A fitted model's guesses for materials that may not exist (not simulated directly):

Ho2PtAlSi2 (I41md)
functional: ML-r2SCAN
shear modulus: 65 GPa

Ra2GeO4 (P31c), interstitial O
functional: ML-DD-RSH-CAM
remark: further charges may be stable
transition level above valence band (0/-1): 3.89 eV

amorphous Si22.1La13.5O64.4
functional: an ML model of a learned potential
density: 3.95 g/cm³

CuGa2RhS5 (Cm)
functional: ML-r²SCAN+rVV10
mean lattice thermal conductivity with one isotope of each element at 300 K by the Boltzmann equation in r2SCAN: 12.5 W/(m K)

In5PdPr (P4/mmm)
functional: ML-r2SCAN
shear modulus: 32.0 GPa

Hf0.9Ta0.1O1.49N0.37/SiGe insulator-semiconductor interface
functional: ML-r²SCAN with hybrid band edges
remark: a learned potential made the glass; this method failed a lab check
electron barrier: 1.46 eV

Pb(100) (Fm-3m) on PtP2(100) (Pa-3)
functional: ML-r²SCAN+rVV10 with HSE06 band edges
remark: this method failed a lab check
electron barrier: 1.11 eV

InScTe3 (Cmc21), C_In center, in the growth limit that most favours this defect
functional: ML-r²SCAN+rVV10 with HSE06 band edges
remark: further charges may be stable
formation energy with Fermi level in mid gap: 2.69 eV

CdHg2SSe2 (Cmc21), Mn_i center
functional: an ML model of the study of a defect (r²SCAN+rVV10, against HSE06's band edges)
remark: further charges may be stable
defect's formation energy in mid-gap, under the growth that favours it: 0.25 eV

InRh15Te3Zn2(110) (I-4)
functional: ML-BEEF-vdW, on RPBE's structures
adsorption energy of H by BEEF-vdW: -0.44 eV

Al2O6SiZn(310) (C2/c)
functional: ML-r2SCAN
surface energy: 1.09 J/m2

amorphous aluminum-antimony-selenium-sulfur (22 at.% Al, 14 at.% Sb, 31 at.% Se and 33 at.% S)
functional: ML-r²SCAN+rVV10
remark: a learned potential made the glass
formation energy: -0.66 eV/atom

SrSnO3/NaSbO3 interface, strained to SrSnO3 (001)
functional: an ML model of a dielectric-dependent hybrid+SOC
remark: this method failed a lab check
electron barrier from the first layer into the second: -1.51 eV

Ir/BeTe(110) interface
functional: ML-r2SCAN
interface energy: 1.38 J/m²

W4Zn (C2/m)
functional: ML-r2SCAN
formation energy: 0.11 eV/atom

Mg5Nb4O15 (P1)
functional: ML-r2SCAN
formation energy: -2.97 eV/atom

Co28Ru (I-43m)
functional: ML-r2SCAN
bulk modulus: 214 GPa

amorphous As2Te5Se3
functional: ML-r²SCAN+rVV10
remark: a learned potential made the glass
Young's modulus: 17.2 GPa

Br12PtSc7(01-12) (R-3)
functional: ML-r²SCAN+rVV10
surface energy: 0.30 J/m2

tetragonal CaO6Sr2W, V_Sr center, in the growth limit that most favours this defect
functional: ML-r²SCAN with HSE06 band edges
remark: further charges may be stable
formation energy with Fermi level in mid gap: 1.44 eV

NdOCl(001) (P4/nmm) deposited on PbPo(100) (Fm-3m)
functional: ML-r²SCAN+rVV10
remark: this method failed a lab check
work of separation: 0.29 J/m²

As2KNiO8Pr (P21/c)
functional: ML-HSE06
remark: 4f levels left out
estimated band gap: 5.25 eV

GeTe(100) (Fm-3m) with a MoO3(100) (Pnma) overlayer, coincidence cell 2
functional: ML-r²SCAN+rVV10 with HSE06 band edges
valence offset (film less substrate): -3.10 eV

single-layer α-In2Se3 (tetrahedral In down) in contact with VSe2
functional: ML-r²SCAN+rVV10 with HSE06 band edges
remark: this method failed a lab check
electron barrier: 1.12 eV